Surrogate-model predictions

At the ML-predicted r²SCAN+rVV10 level, a film of CoGa(111) (Pm-3m) on gold(111) (Fm-3m) shows a W_sep of 2.88 J/m^2.
According to ML-predicted r²SCAN+rVV10, a film of Zr5Si3(10-11) (P6_3/mcm) on platinum(111) (Fm-3m) has a W_sep of 4.99 J/m^2.
At the ML-predicted r²SCAN+rVV10 level, P63/mmc Mg(0001) on Fd-3m ZnAl2O4(111) (remark: this method failed a lab check: work of separation) shows a W_sep of 2.28 J/m^2.
According to ML-predicted r²SCAN+rVV10, a film of gold(111) (Fm-3m) on NbAu2(10-10) (P6/mmm) has a W_sep of 3.9 J/m^2.
According to ML-predicted r²SCAN+rVV10, Zn(0001) on AlN(10−10) (wurtzite structure) (remark: this method failed its lab check) has a W_sep of 1.5 J/m^2.
According to ML-predicted r²SCAN+rVV10, a film of CuAu3(100) (Pm-3m) on Sr2Nb5O9(001) (P4/mmm) has a W_sep of 1.57 J/m^2.
According to ML-predicted r²SCAN+rVV10, the tantalum carbide (001)–iridium(001) interface (remark: this method has passed no lab check, and failed one on pairs that react) has a W_sep of 4.16 J/m^2.
According to ML-predicted r²SCAN+rVV10, a film of chromium aluminum carbide (0001) (P6_3/mmc) on holmium nitride (100) (Fm-3m) (remark: this method failed a lab check: work of separation) has a W_sep of 2.95 J/m^2.
At the ML-predicted r²SCAN+rVV10 level, a film of cadmium diphosphide (100) (Pna2_1) on calcium cyanamide (01-12) (R-3m) shows a W_sep of 0.66 J/m^2.
According to ML-predicted r²SCAN+rVV10, a film of tin(110) (I4_1/amd) on lithium iodide (111) (Fm-3m) (remark: this method failed a lab check: work of separation) has a W_sep of 0.3 J/m^2.
At the ML-predicted r²SCAN+rVV10 level, a film of Cu3Al(021) (Pmmn) on sodium(100) (Im-3m) shows a W_sep of 1.34 J/m^2.
At the ML-predicted r²SCAN+rVV10 level, R-3c AlF3(11-20) on Fm-3m Rb2PtCl6(110) shows a W_sep of 0.52 J/m^2.
According to ML-predicted r²SCAN+rVV10, P-3m1 BaMg2Bi2(10-11) on Pna21 ZnCl2(100) has a W_sep of 0.81 J/m^2.
According to ML-predicted r²SCAN+rVV10, Fm-3m Al(111) on P-3m1 Sb2Te(0001) has a W_sep of 0.69 J/m^2.
At the ML-predicted r²SCAN+rVV10 level, a film of dysprosium dihydride (111) (Fm-3m) on gallium phosphide (110) (F-43m) (remark: this method failed a lab check: work of separation) shows a W_sep of 1.41 J/m^2.
At the ML-predicted r²SCAN+rVV10 level, a film of thorium monotelluride (111) (Pm-3m) on Ta3AlC2(0001) (P6_3/mmc) shows a W_sep of 2.86 J/m^2.